Surrogate-model predictions for real and hypothetical materials (not simulated directly).

The N$_{\mathrm{As}}$ defect in FeSi$_4$As$_4$ in P1, #1 was studied in ML-hybrid DFT (HSE06) (remark: further charges may be stable), where its trap level E$_t$ − E$_v$ (0/+1) equals 0.34 eV.
Within ML-hybrid DFT (HSE06), the In$_{\mathrm{Mg}}$ defect in AlInMgS$_4$ in I$\bar{4}$, #82 (remark: further charges may be stable) is found to have a trap level E$_t$ − E$_v$ (0/+1) of 3.14 eV.
The Hf$_{\mathrm{Sc}}$ defect in GaSc$_3$Te$_6$ in Cmc2$_1$, #36 was studied in ML-DD-RSH-CAM (remark: further charges may be stable), where its trap level E$_t$ − E$_v$ (0/+1) equals 1.11 eV.
Within ML-hybrid DFT (HSE06), the Th$_{\mathrm{Sr}}$ defect in strontium monotelluride in Pnma, #62 (remark: further charges may be stable) is found to have a trap level E$_t$ − E$_v$ (0/+1) of 2.14 eV.
Within ML-hybrid DFT (HSE06), V on Sn's site in MgBeSnGeAs4 in Cmm2 (remark: further charges may be stable) is found to have a trap level E$_t$ − E$_v$ (0/+1) of 0.01 eV.
The O$_{\mathrm{i}}$ defect in Ca$_4$Ge$_2$O$_7$F$_2$ in P2$_1$/c, #14 was studied in ML-r2SCAN with HSE06 band edges (remark: further charges may be stable), where its trap level E$_t$ − E$_v$ (0/+1) equals 1.08 eV.
Within ML-hybrid DFT (HSE06), the Ba$_{\mathrm{K}}$ defect in NaKO in Pnma, #62 (remark: further charges may be stable) is found to have a trap level E$_t$ − E$_v$ (0/+1) of 3.64 eV.
Within ML-r2SCAN with HSE06 band edges, Ir on W's site in WMoO6 in Amm2 (remark: further charges may be stable) is found to have a trap level E$_t$ − E$_v$ (0/+1) of 0.71 eV.
The Ni$_{\mathrm{W}}$ defect in MoWSe$_4$ in Cmm2, #35 was studied in ML-r2SCAN+rVV10 with HSE06 band edges (remark: further charges may be stable), where its trap level E$_t$ − E$_v$ (0/+1) equals 0.21 eV.
The Cl$_{\mathrm{O}}$ defect in YLa$_3$O$_6$ in R$\bar{3}$, #148 was studied in ML-hybrid DFT (HSE06) (remark: further charges may be stable), where its trap level E$_t$ − E$_v$ (0/+1) equals 4.88 eV.
Within ML-r2SCAN with HSE06 band edges, the Se$_{\mathrm{Si}}$ defect in orthorhombic antiperovskite Ca$_3$SiO in Pnma, #62 (remark: further charges may be stable) is found to have a trap level E$_t$ − E$_v$ (0/+1) of 0.60 eV.
The Mg$_{\mathrm{Se}}$ defect in Mg$_3$Se$_2$S in P6$_3$/mmc, #194 was studied in ML-hybrid DFT (HSE06) (remark: further charges may be stable), where its trap level E$_t$ − E$_v$ (0/+1) equals 2.59 eV.
Within ML-r2SCAN with HSE06 band edges, the Fe$_{\mathrm{Zr}}$ defect in ZrScMgN$_3$ in Cmcm, #63 (remark: further charges may be stable) is found to have a trap level E$_t$ − E$_v$ (0/+1) of 0.44 eV.
Within ML-r2SCAN with HSE06 band edges, Sb on Ge's site in Ge3SiO8 in P3221 (remark: further charges may be stable) is found to have a trap level E$_t$ − E$_v$ (0/+1) of 3.78 eV.
The Y$_{\mathrm{Sr}}$ defect in strontium difluoride in Pnma, #62 was studied in ML-hybrid DFT (HSE06) (remark: further charges may be stable), where its trap level E$_t$ − E$_v$ (0/+1) equals 8.55 eV.
Within ML-DD-RSH-CAM, the Pr$_{\mathrm{Sr}}$ defect in SrZr$_4$P$_6$O$_{24}$ in R$\bar{3}$, #148 (remark: further charges may be stable; 4f levels left out) is found to have a trap level E$_t$ − E$_v$ (0/+1) of 6.82 eV.
The Sn$_{\mathrm{Ca}}$ defect in CaSrSe$_2$ in P4/nmm, #129 was studied in ML-r2SCAN+rVV10 with HSE06 band edges (remark: further charges may be stable), where its trap level E$_t$ − E$_v$ (0/+1) equals 0.86 eV.
Within ML-hybrid DFT (HSE06), the Se$_{\mathrm{P}}$ defect in BaLi$_2$P$_2$ in I4/mmm, #139 (remark: further charges may be stable) is found to have a trap level E$_t$ − E$_v$ (0/+1) of 0.46 eV.
Within ML-hybrid DFT (HSE06), the Ni$_{\mathrm{Nb}}$ defect in Nb$_2$Yb$_6$GeTe$_8$SeS in P$\bar{1}$, #2 (remark: further charges may be stable) is found to have a trap level E$_t$ − E$_v$ (0/+1) of 0.06 eV.
F on O's site in CaO2 in C2/c was studied in ML-r2SCAN with HSE06 band edges (remark: further charges may be stable), where its trap level E$_t$ − E$_v$ (0/+1) equals 1.13 eV.
Within ML-DD-RSH-CAM, the v$_{\mathrm{O}}$ defect in ReNa$_2$O$_3$ in P2$_1$/m, #11 (remark: further charges may be stable) is found to have a trap level E$_t$ − E$_v$ (0/+1) of 1.51 eV.
Within ML-hybrid DFT (HSE06), the Ga$_{\mathrm{Ba}}$ defect in Ga$_2$BaTe$_2$Se$_2$ in Cccm, #66 (remark: further charges may be stable) is found to have a trap level E$_t$ − E$_v$ (0/+1) of 0.69 eV.
Within ML-r2SCAN+rVV10 with HSE06 band edges, Tm on Cd's site in Cd2SeS in P3m1 (remark: further charges may be stable; 4f levels left out) is found to have a trap level E$_t$ − E$_v$ (0/+1) of 1.68 eV.
Within ML-r2SCAN+rVV10 with HSE06 band edges, Re on W's site in WMoTe2Se2 in P-6m2 (remark: further charges may be stable) is found to have a trap level E$_t$ − E$_v$ (0/+1) of 0.92 eV.